# Predictions of a model fitted to DFT for possibly hypothetical materials (not simulated directly)

* FeGeMoO₆ in P4₂nm, (110) surface plane: an ML model of the study of adsorption in HSE06 (starting from r2SCAN's structures) oxygen adsorption energy calculated with the HSE06 hybrid functional 2.07 eV
* amorphous Y56B23P14Fe7: ML-DFT-r2SCAN (remark: a learned potential made the glass) density 4.51 g/cm3
* PtRu₆Ni₅Y₉ in P4/mmm: ML-DFT-r2SCAN shear modulus of elasticity 50 GPa
* monolayer PtSe2 on PdTe2: ML-r2SCAN+rVV10 rigid work of separation 0.31 J/m^2
* AgHfF6 in C2: ML-r2SCANh formation energy from the elements -3.03 eV atom⁻¹
* Ni₆GaInB in P3̄m1, (101̄0) surface plane: ML-DFT-r2SCAN surface energy 1.71 J/m^2
* AgCuAl2O4 in P-6m2, Sr on Ag's site: ML-r2SCAN with HSE06 band edges (remark: further charges may be stable) donor level (+/0) above Ev 2.14 eV
* NiIrCa in Imma: ML-DFT-r2SCAN formation energy from the elements -0.37 eV atom⁻¹
* film of tetragonal ZrO₂(101) on CuGaSe₂(110): ML-r2SCAN+rVV10 (remark: this method failed a lab check) work of separation (WoS) 0.84 J/m^2
* Hf4Sc2Al2Mo3Pt in P-4m2: ML-r2SCAN, quasi-harmonic to first order r2SCAN-calculated average linear thermal expansivity at room temperature 7.4 ppm/K
* Fr4K4Ga in I4/m, (100) surface: ML-DFT-r2SCAN surface energy 0.10 J/m^2
* Ir₂O₂F₃ in C2/c: ML-DFT-r2SCAN formation energy from the elements -1.21 eV atom⁻¹
* Pm-3m RuAl(100) on F-43m BAs(100): ML-r2SCAN+rVV10 with HSE06 band edges (remark: this method failed a lab check) n-type Schottky barrier height 1.32 eV
* MgB₂C₂ in Pnnm: ML-DFT-r2SCAN bulk modulus K 161 GPa
* CuH2 in Pa-3: ML-DFT-r2SCAN αV/3 at room temperature 20.6 ppm/K
* Ni₇Sr₉O₂₁ in P1: ML-DFT-HSE06 ion-clamped dielectric constant 4.68
* LaGe on Ge(100): ML-DFT-r2SCAN areal energy density of the interface 0.40 J/m^2
* CuBa₂Ge in R3m, (112̄0) surface plane: ML-DFT-r2SCAN electron work function 2.40 eV
* ZrMg₂GeN₄ in Pmn2₁, one germanium and one zirconium atom with their lattice sites swapped, charge: 0: ML-DFT-r2SCAN energy cost of swapping two nearby atoms 0.62 eV
* Al₇Pt₂Rh in P4/mnc, (113) surface plane: ML-DFT-r2SCAN surface energy 1.58 J/m^2
* PdK₂HCl₆ in P2₁/c: ML-r2SCAN+rVV10 formation energy from the elements -1.29 eV atom⁻¹
* cubic GeTe(110) covered by PbS(100): ML-r2SCAN+rVV10 with HSE06 band edges barrier height for holes going from the film to the substrate -0.50 eV
* Al₂Zn₄CuLiO₈ in P1̄, Be_Al: ML-DFT-HSE06 (remark: further charges may be stable) acceptor level (0/-) above Ev 0.60 eV
* SnHfSrS₅ in Cmc2₁, V_S: ML-r2SCAN+rVV10 with HSE06 band edges (remark: further charges may be stable) acceptor level (0/-) above Ev 1.68 eV
* Al on Ga₂AsSb(001): ML-DFT-r2SCAN areal energy density of the interface 0.71 J/m^2
* YAl3N4 in Cm, Mn on Y's site: ML-DFT-HSE06 (remark: further charges may be stable) acceptor level (0/-) above Ev 2.03 eV
* Cu₂O(110) covered by La₄Ti₃O₁₂(0001): ML-r2SCAN+rVV10 with HSE06 band edges barrier height for holes going from the film to the substrate -2.44 eV
* GaPd₄Sc₃ in P4/mmm: ML-DFT-r2SCAN ωp 5.27 eV
* monolayer MoTe2 on NiSi2(111): ML-r2SCAN+rVV10 rigid work of separation 0.44 J/m^2
* ZnBeSe2 in I-42d, interstitial H, in the growth that favours it most: ML-r2SCAN with HSE06 band edges (remark: further charges may be stable) defect formation energy at mid-gap 2.27 eV
* Er2HfSe5 in Pnma, Hf vacancy: ML-r2SCAN with HSE06 band edges (remark: further charges may be stable; 4f levels left out) donor level (+/0) above Ev 0.26 eV
* CuPd₂Co in P4/mmm: ML-DFT-r2SCAN ωp 6.29 eV